Machine-learning estimates, not calculations

Q: What does ML-estimated r²SCAN+rVV10 give for F-43m BeTe(100) on Pm-3m SrZrO3(100)?
A: The work of separation is 1.9 J/m².

Task: estimate the ML-estimated r²SCAN+rVV10 result for Fm-3m YB12(100) on I41md NbAs(001).
Answer: work of separation 4.2 J/m²

Q: What does ML-estimated r²SCAN+rVV10 give for a Pb(001) coating on WSi-terminated W5Si3(110) (remark: this method has passed no lab check, and failed one on pairs that react)?
A: The work of separation is 2.1 J/m².

Q: What does ML-estimated r²SCAN+rVV10 give for Pm-3n Nb3Pt(100) on I41/a SrMoO4(101) (remark: this method failed a lab check: work of separation)?
A: The work of separation is 1.3 J/m².

Q: What does ML-estimated r²SCAN+rVV10 give for Pb(111) [Fm-3m] on TaN(10-10) [P-62m]?
A: The work of separation is 2.3 J/m².

Q: What does ML-estimated r²SCAN+rVV10 give for Pnma SrRuO3(010) on Pm-3m HfRu(111)?
A: The work of separation is 4.3 J/m².

Q: What does ML-estimated r²SCAN+rVV10 give for LaPb3(100) [Pm-3m] on CsHgF3(100) [Pm-3m] (remark: this method failed a lab check: work of separation)?
A: The work of separation is 3 J/m².

Task: estimate the ML-estimated r²SCAN+rVV10 result for I4/mmm Hf3Te2(001) on Pm-3m ZrRu(100).
Answer: work of separation 1.8 J/m²

Q: What does ML-estimated r²SCAN+rVV10 give for Mg(0001) [P6_3/mmc] on MgV2O6(001) [C2/m] (remark: this method failed a lab check: work of separation)?
A: The work of separation is 1.2 J/m².

Task: estimate the ML-estimated r²SCAN+rVV10 result for NiTe2(0001) [P-3m1] on Sb2Te3(0001) [R-3m] (remark: this method failed a lab check: work of separation).
Answer: work of separation 0.3 J/m²

Q: What does ML-estimated r²SCAN+rVV10 give for ScGe(001) [Cmcm] on Zr(10-11) [P6_3/mmc]?
A: The work of separation is 2.7 J/m².

Q: What does ML-estimated r²SCAN+rVV10 give for Hf3Te2(001) [I4/mmm] on BaAg5(10-10) [P6/mmm]?
A: The work of separation is 0.9 J/m².

Q: What does ML-estimated r²SCAN+rVV10 give for ScAl3C3(0001) [P6_3/mmc] on CaF2(111) [Fm-3m]?
A: The work of separation is 1.1 J/m².

Q: What does ML-estimated r²SCAN+rVV10 give for a Pt3Sn(111) coating on Al-terminated AlB2(0001) (remark: this method has passed no lab check, and failed one on pairs that react)?
A: The work of separation is 3.9 J/m².

Task: estimate the ML-estimated r²SCAN+rVV10 result for Ta2N(11-2-1) [P-31m] on La10Si8O3(10-10) [P6/mmm].
Answer: work of separation 2.5 J/m²

Q: What does ML-estimated r²SCAN+rVV10 give for Ni3Si(100) [Pm-3m] on MoSe2(0001) [P6_3/mmc] (remark: this method failed a lab check: work of separation)?
A: The work of separation is 1.7 J/m².

Q: What does ML-estimated r²SCAN+rVV10 give for Cu(111) [Fm-3m] on YbIn(100) [Pm-3m]?
A: The work of separation is 2.5 J/m².

Q: What does ML-estimated r²SCAN+rVV10 give for Ta2Ni(110) [I4/mcm] on BaZnF4(010) [Cmc2_1] (remark: this method failed a lab check: work of separation)?
A: The work of separation is 1.2 J/m².

Q: What does ML-estimated r²SCAN+rVV10 give for F-43m InAs(110) on P42/nmc ZrO2(100)?
A: The work of separation is 0.7 J/m².

Task: estimate the ML-estimated r²SCAN+rVV10 result for PrPt2(111) [Fd-3m] on MgF2(101) [P4_2/mnm] (remark: this method failed a lab check: work of separation).
Answer: work of separation 1.1 J/m²

Q: What does ML-estimated r²SCAN+rVV10 give for Ta3AlC2(0001) [P6_3/mmc] on Nb4N5(100) [I4/m]?
A: The work of separation is 3.8 J/m².

Q: What does ML-estimated r²SCAN+rVV10 give for Pm-3m FeCo(110) on Pnma CuSbS2(001) (remark: this method failed a lab check: work of separation)?
A: The work of separation is 2.4 J/m².

Q: What does ML-estimated r²SCAN+rVV10 give for Cmcm NiB(010) on P63/m LaBr3(10-10) (remark: this method failed a lab check: work of separation)?
A: The work of separation is 0.4 J/m².

Task: estimate the ML-estimated r²SCAN+rVV10 result for I-42d ZnSiAs2(110) on P-3m1 ZrSe2(0001).
Answer: work of separation 0.2 J/m²